junction between InAs and In0.25Al0.75P, pseudomorphic on In0.375Al0.625As(001) by ML-HSE06 with spin–orbit coupling (remark: this method failed a lab check) => valence band offset (InAs relative to In0.25Al0.75P) 0.81 eV
Mn2NiP2 [I4/mmm, no. 139] by ML-r2SCAN => modulus of rigidity 62 GPa
Mo3S4 in contact with InAs(001) by ML-r²SCAN with HSE06 band edges (remark: this method failed a lab check) => Schottky barrier Φn -0.40 eV
YPt2 in contact with CdZnTe2(001) by ML-r2SCAN => interface energy 0.30 J/m^2
Os(0001) on TiO2(110) (rutile structure) by ML-r²SCAN+rVV10 (remark: this method failed a lab check) => W_sep 1.33 J/m^2
Sn [P63/mmc], dilute Si solute by ML-r2SCAN => solution energy relative to the elemental solute 0.92 eV
Fm-3m BaF2(110)/Fm-3m NaCl(100) heterojunction by ML-r²SCAN+rVV10 with HSE06 band edges => valence band offset (BaF2 relative to NaCl) -2.01 eV
junction between K0.5Na0.5NbO3 and NaSbO3, pseudomorphic on K0.5Na0.5TaO3(001) by an ML model of a dielectric-dependent hybrid with spin–orbit coupling (remark: this method failed a lab check) => valence band offset (K0.5Na0.5NbO3 relative to NaSbO3) 0.66 eV
Na3AsSe3 [P213], (210) surface, from the bulk band edges by ML-r²SCAN+rVV10 => ionization potential (IP) 4.99 eV
Bi6Au3Li7 [I-43d, no. 220] by ML-r2SCAN => E_f -0.37 eV atom⁻¹
Ag2PdY3 (110) [P4/mmm, no. 123] by ML-r2SCAN => γ_surf 1.06 J/m^2
Pnma CaSc2O4(100) on P63/mmc WSe2(0001) by ML-r²SCAN+rVV10 with HSE06 band edges => valence band offset (CaSc2O4 relative to WSe2) -0.50 eV
film of Pt3Sn(111) on Hf-ended SrHfO3(010) by ML-r²SCAN+rVV10 with HSE06 band edges => Schottky barrier Φn 3.18 eV
a-SiO2/TbO_x/a-HfO2 (10.9×10¹⁴ Tb atoms/cm² in the interlayer) by ML-r2SCAN (remark: a learned potential made the glass; this method failed a lab check; the HfO2 is largely crystalline) => threshold voltage shift ΔVth -0.410 V
crystalline HfNbN2 on amorphous Al2O3 with 2 O/nm² between them by ML-r2SCAN (remark: a learned potential made the glass) => unrelaxed W_sep 3.56 J/m^2
Cr4C3 [Pm-3m], (221) surface by ML-r2SCAN => E_vac − EF 4.27 eV